Estimated by a model fitted to DFT

{"compound": "CaCrO4(100)/RbCl(110) interface", "method": "surrogate r2SCAN+rVV10", "ideal work of separation [J m-2]": 0.55}
{"compound": "GdSb(100)/LaMg3(111) interface", "method": "surrogate r2SCAN+rVV10", "ideal work of separation [J m-2]": 1.91}
{"compound": "Ru5Si3(010)/TmIn3(111) interface", "method": "surrogate r2SCAN+rVV10", "ideal work of separation [J m-2]": 2.83}
{"compound": "Pnma PdGe(111) on P-3m1 TiTe2(0001)", "method": "surrogate r2SCAN+rVV10", "ideal work of separation [J m-2]": 1.01}
{"compound": "ZrTe2(0001)/GaAs(110) interface", "method": "surrogate r2SCAN+rVV10", "remark": "this method failed a lab check: work of separation", "ideal work of separation [J m-2]": 0.24}
{"compound": "film of Sr(111) on NbO(110)", "method": "surrogate r2SCAN+rVV10", "remark": "this method has passed no lab check, and failed one on pairs that react", "ideal work of separation [J m-2]": 1.88}
{"compound": "P6/mmm NbB2(0001) on P63mc GaN(0001)A", "method": "surrogate r2SCAN+rVV10", "remark": "this method failed a lab check: work of separation", "ideal work of separation [J m-2]": 4.34}
{"compound": "PtCoO2(0001)/KNbO3(100) interface", "method": "surrogate r2SCAN+rVV10", "remark": "this method failed a lab check: work of separation", "ideal work of separation [J m-2]": 0.85}
{"compound": "Ta(110)/Ni3Si(100) interface", "method": "surrogate r2SCAN+rVV10", "ideal work of separation [J m-2]": 5.73}
{"compound": "RhSi(111)/Sb(0001) interface", "method": "surrogate r2SCAN+rVV10", "ideal work of separation [J m-2]": 1.72}
{"compound": "Fd-3m LaNi2(100) on P63/mmc Ta2GaC(0001)", "method": "surrogate r2SCAN+rVV10", "ideal work of separation [J m-2]": 3.89}
{"compound": "LuPd(110)/MoP2(111) interface", "method": "surrogate r2SCAN+rVV10", "ideal work of separation [J m-2]": 2.81}